Surrogate-model predictions

| Crystal | Symmetry | Case | Theory | Remark | Charge-state transition level (2+/0) referenced to the VBM [eV] |
|---|---|---|---|---|---|
| α-quartz SiO2 | P3221 | interstitial K next to interstitial K | ML-estimated HSE06 hybrid DFT | shallow levels aren't counted | 5.05 |